Machine-learning estimates for possibly hypothetical materials (not first-principles results)

ML-r2SCAN+rVV10 predicts that a-Te$_{71}$Si$_{24}$Ge$_{5}$ (remark: a learned potential made the glass) has a density of 4.7 g/cm³. ML-DFT (r2SCAN) gives Ni$_{47}$W$_{20}$P$_{18}$B$_{15}$ amorphous alloy (remark: a learned potential made the glass) a density of 10.5 g/cm³.